Surrogate-model predictions

| Compound | Symmetry | System | Theory | Remark | Result |
|---|---|---|---|---|---|
| zinc-blende InP | F-43m | Ca in place of one In atom next to Mo in place of one In atom | surrogate HSE06 | shallow levels aren't counted | +2/+1 charge-state transition energy above the VBM 0.45 eV |
| polar orthorhombic HfO2 | - | In on Hf's site next to K on Hf's site | estimated HSE06 | shallow levels aren't counted | position of the +1/0 level above the VBM 0.6 eV |
| monoclinic ZrO2 | P21/c | carbon atom occupying a zirconium site beside substitutional carbon on the oxygen sublattice | ML-HSE06 | shallow levels aren't counted | transition level above valence band (+2/-2) 3.44 eV |
| silicon | - | Ag on Si's site next to interstitial Li | ML-estimated HSE06 | shallow levels aren't counted | +1/0 level, VBM-referenced 0.36 eV |
| B4 ZnO | - | single Ni atom replacing Zn directly beside the Zn_i defect | ML-predicted HSE06 | shallow levels aren't counted | +2/+1 charge-state transition energy above the VBM 2.16 eV |
| alpha-Al2O3 | - | nearest-neighbour configuration of Hf substituting for Al and the Be_Al substitutional defect | ML-predicted HSE06 | shallow levels aren't counted | transition level above valence band (0/-1) 7.21 eV |
| cuprite Cu2O | - | complex of substitutional carbon on the copper sublattice and zinc substituting for copper | ML-predicted HSE06 | shallow levels aren't counted | transition level above valence band (+2/+1) 0.63 eV |
| HfZrO4 | Pc | Ca-on-Zr substitution in the first coordination shell of the P-on-Zr substitution, an ordered alloy | surrogate HSE06 | shallow levels aren't counted | +1/-1 charge-state transition energy above the VBM 1.27 eV |
| wurtzite BeO | - | nearest-neighbor pair of N at an O site and Lu in place of one Be atom | estimated HSE06 | shallow levels aren't counted | transition level for 0/-2 relative to the VBM 8.94 eV |
| diamond-cubic Ge | Fd-3m | nearest-neighbor pair of interstitial K and interstitial H | estimated HSE06 | shallow levels aren't counted | E(+2/0) − E_VBM 0.04 eV |
| α-quartz SiO2 | - | nearest-neighbour configuration of Hf at a site normally held by Si and one P atom in place of a host O atom | ML-HSE06 | shallow levels aren't counted | transition level above valence band (+5/+4) 0.36 eV |
| rock-salt MgO | - | B occupying one Mg site as a nearest neighbour of the Zr_Mg substitutional defect | surrogate HSE06 | shallow levels aren't counted | +2/+1 level, VBM-referenced 4.43 eV |